NaSbO3/BiGa0.25Al0.75O3, (001) orientation, at the in-plane lattice constant of BaSn0.5Ge0.5O3
functional: an ML model of a dielectric-dependent hybrid + spin-orbit coupling
remark: this method failed a lab check
E_c(BiAl0.75Ga0.25O3) - E_c(NaSbO3): 1.21 eV

ScTa4S8 (space group Cmmm, No. 65)
functional: ML-r²SCAN+rVV10
estimated band gap: 0.00 eV

Na4Sb4S7O (space group Pnn2, No. 34), (010) slab, from the bulk band edges
functional: ML-r2SCAN meta-GGA
ionization potential: 4.97 eV

C20H20F6O4PSe12 (space group P1), F and O on each other's sites, charge: 0
functional: ML-r²SCAN+rVV10
formation energy of a close antisite pair: 1.85 eV

LuTaC2 (space group R-3m, No. 166), neutral Lu vacancy (VLu), Lu-rich regime
functional: ML-r2SCAN meta-GGA
E_f: 6.39 eV

CaPdAlGe2 (space group I-4m2, No. 119)
functional: ML-r2SCAN meta-GGA
Drude plasma frequency: 4.25 eV

amorphous SnWOx (Sn:W = 62:38)
functional: ML-r²SCAN+rVV10
remark: a learned potential made the glass
elastic modulus (E): 79 GPa

SrSnNi2F8 (space group I-4m2)
functional: ML-r2SCAN meta-GGA
hole eff. mass: 3.4 m0

MoB on GaP(110)
functional: ML-r2SCAN meta-GGA
interface energy per unit area: 1.70 J/m^2

Zn0.1875Cd0.8125Se/GaAs0.0625Sb0.9375 on InAs(001)
functional: ML-HSE06 + spin-orbit coupling
remark: this method failed a lab check
E_c(GaAs0.0625Sb0.9375) - E_c(Zn0.1875Cd0.8125Se): 0.51 eV

CoSb2Se4 (space group C2/m)
functional: ML-r²SCAN+rVV10
hole eff. mass: 0.82 m0

Sr in Rh at 550 K
functional: ML-r2SCAN meta-GGA
segregation free energy at grain boundaries (ΔF_seg): -1.85 eV